## YH<sub>2</sub>(111) contact on Sr<sub>3</sub>P<sub>4</sub>(110)
ML-r²SCAN+rVV10 with HSE06 band edges results
remark: this method failed a lab check
electron barrier: 0.25 eV

## MgGaP (space group #216)
ML-DFT-r2SCAN results
bulk modulus: 60 GPa

## InAsP (P fraction 0.8125)/In<sub>0.8125</sub>Al<sub>0.1875</sub>As<sub>0.0625</sub>P<sub>0.9375</sub> interface on AlAs<sub>0.5625</sub>Sb<sub>0.4375</sub>(001)
ML-HSE06 with spin–orbit coupling results
remark: this method failed a lab check
electron barrier from the first layer into the second: 0.31 eV

## monolayer SnS on VTe2
ML-r²SCAN+rVV10 with HSE06 band edges results
remark: this method failed a lab check
electron barrier: 1.61 eV

## SiGe(100)–Zr<sub>3</sub>Si<sub>2</sub> interface
ML-r²SCAN with HSE06 band edges results
remark: this method failed a lab check
electron barrier: 0.46 eV

## LiYO<sub>2</sub> (space group #166), Y<sub>i</sub> defect
ML-r²SCAN with HSE06 band edges results
remark: further charges may be stable
transition level above valence band (0/-1): 5.45 eV

## Al<sub>2</sub>Zr<sub>5</sub>O<sub>13</sub> (space group #97), at 300 K
ML-DFT-r2SCAN results
isotopically pure lattice thermal conductivity: 5.3 W/(m K)

## (10-1) K<sub>2</sub>Rh<sub>2</sub>NpS<sub>6</sub> surface (space group #12)
ML-r²SCAN+rVV10 results
ionization potential: 4.49 eV

## AlAsS3Zn3 (space group R3m), substitutional Nd impurity at the As site
ML-DFT-HSE06 results
remark: further charges may be stable; 4f levels left out
transition level above valence band (+1/0): 1.08 eV

## Ca<sub>2</sub>Tc<sub>2</sub>C<sub>3</sub>N (space group #8)
ML-DFT-r2SCAN results
bulk modulus: 140 GPa

## InSi4S (space group R-3m), Si on S's site
ML-DD-RSH-CAM results
remark: further charges may be stable
transition level above valence band (0/-1): 0.66 eV

## amorphous P<sub>2</sub>O<sub>5</sub>-SiO<sub>2</sub>-Ga<sub>2</sub>O<sub>3</sub> (45 mol% SiO<sub>2</sub> and 10.1 mol% Ga<sub>2</sub>O<sub>3</sub>, balance P<sub>2</sub>O<sub>5</sub>)
ML-r²SCAN+rVV10 results
remark: a learned potential made the glass
formation energy: -2.47 eV/atom

## amorphous Ni<sub>70</sub>Nb<sub>21</sub>N<sub>9</sub>
ML-DFT-r2SCAN results
remark: a learned potential made the glass; the modulus is about 15% above a fully relaxed glass's
Young's modulus: 138 GPa

## (110) Ag<sub>3</sub>AsS<sub>4</sub> surface (space group #31)
ML-DFT-r2SCAN results
ionization potential: 5.67 eV

## TiSn(PO<sub>4</sub>)<sub>2</sub> (space group #12)
ML-DFT-HSE06 results
electronic permittivity: 3.67

## Fd-3m La2Zr2O7(110) on Pnma GeS(100)
ML-r²SCAN+rVV10 results
remark: this method failed a lab check
work of separation: 0.53 J/m²

## amorphous In<sub>2</sub>O<sub>3</sub>/Al<sub>2</sub>O<sub>3</sub>-doped SnO<sub>2</sub> (17.4 mol% In<sub>2</sub>O<sub>3</sub> and 2.4 mol% Al<sub>2</sub>O<sub>3</sub>)
ML-DFT-r2SCAN results
remark: a learned potential made the glass
static dielectric constant: 14.9

## Ra2InSb2F (space group P-4m2)
ML-r²SCAN+rVV10 and HSE06 results
static dielectric constant: 16.1

## CaNiIn<sub>6</sub> (space group #123)
ML-DFT-r2SCAN results
bulk modulus: 57 GPa

## ScTe (space group #225)
ML-r²SCAN+rVV10 results
bulk modulus: 72 GPa

## BiSbTe<sub>3</sub> (space group #10), O<sub>Te</sub> defect, in the growth that favours it most
ML-r²SCAN+rVV10 with HSE06 band edges results
remark: further charges may be stable
formation energy with Fermi level in mid gap: 1.29 eV

## In<sub>0.0625</sub>Al<sub>0.25</sub>Ga<sub>0.6875</sub>N/InGaN (In fraction 0.1875) interface on In<sub>0.375</sub>Ga<sub>0.625</sub>N(0001)
ML-HSE06 with spin–orbit coupling results
remark: this method failed a lab check
electron barrier from the first layer into the second: -0.50 eV

## In<sub>0.0625</sub>Al<sub>0.9375</sub>As<sub>0.0625</sub>P<sub>0.9375</sub>/AlGaP (Al fraction 0.3125) interface on AlAs(001)
ML-HSE06 with spin–orbit coupling results
remark: this method failed a lab check
hole barrier from the first layer into the second: -0.36 eV

## LaScO3 (space group Pnma)
ML-DFT-HSE06 results
estimated band gap: 5.99 eV